Surrogate-model predictions

## V(110) on ZrN(110) (rock salt structure)
ML-r2SCAN+rVV10 results
remark: this method has passed no lab check, and failed one on pairs that react
work of separation: 4.22 J/m²

## Cmcm HfGe2(021) on R-3m KNdS2(0001)
ML-r2SCAN+rVV10 results
remark: this method failed a lab check: work of separation
work of separation: 0.38 J/m²

## film of potassium tetrachloropalladate(II) (100) on bismuth selenide (0001)
ML-r2SCAN+rVV10 results
work of separation: 0.17 J/m²

## film of discandium carbide (01-11) on zirconium monotelluride (11-20)
ML-r2SCAN+rVV10 results
work of separation: 1.64 J/m²

## film of yttrium monosilicide (010) on ruthenium monosilicide (110)
ML-r2SCAN+rVV10 results
remark: this method failed a lab check: work of separation
work of separation: 2.77 J/m²

## interface between AgMg(110) and strontium molybdate (001)
ML-r2SCAN+rVV10 results
remark: this method failed a lab check: a work of adhesion's change between two substrates
work of separation: 0.69 J/m²

## interface between copper(111) and ruthenium dioxide (101)
ML-r2SCAN+rVV10 results
remark: this method has passed no lab check, and failed one on pairs that react
work of separation: 1.95 J/m²

## film of thorium mononitride (100) on lutetium pyrosilicate (110)
ML-r2SCAN+rVV10 results
remark: this method failed a lab check: work of separation
work of separation: 1.28 J/m²